interface between HfMo2 and AlN (0001); ML-r²SCAN with HSE06 band edges (remark: this method failed a lab check); Φ_Bn 3.05 eV
interface between ZrGa2 and CdSe (0001); ML-r²SCAN with HSE06 band edges (remark: this method failed a lab check); Φ_Bn -0.50 eV
interface between Ti2AlN and GaN (0001); ML-r²SCAN with HSE06 band edges (remark: this method failed a lab check); Φ_Bn 0.78 eV
interface between Sc and ZnO (000-1); ML-r²SCAN with HSE06 band edges (remark: this method failed a lab check); Φ_Bn -0.10 eV
Ca5Sb3 on c-BN(110); ML-r²SCAN with HSE06 band edges (remark: this method failed a lab check); Φ_Bn 1.94 eV
interface between YRh5 and Si (110), with Se segregated at the interface; ML-r²SCAN with HSE06 band edges (remark: this method failed a lab check); Φ_Bn 0.48 eV
interface between Mo3Ga and β-Ga2O3 (100); ML-r²SCAN with HSE06 band edges (remark: this method failed a lab check); Φ_Bn 0.44 eV
interface between HfNi2Ga and 6H-SiC (0001); ML-r²SCAN with HSE06 band edges (remark: this method failed a lab check); Φ_Bn 0.80 eV
IrGe on N-terminated diamond(001); ML-r²SCAN with HSE06 band edges (remark: this method failed a lab check); Φ_Bn 3.34 eV
interface between La2Sb and Ge (110); ML-r²SCAN with HSE06 band edges (remark: this method failed a lab check); Φ_Bn 0.58 eV
Mg2Cu on SiGe(001); ML-r²SCAN with HSE06 band edges (remark: this method failed a lab check); Φ_Bn 0.55 eV
interface between Au2Bi and AlN (0001); ML-r²SCAN with HSE06 band edges (remark: this method failed a lab check); Φ_Bn 2.31 eV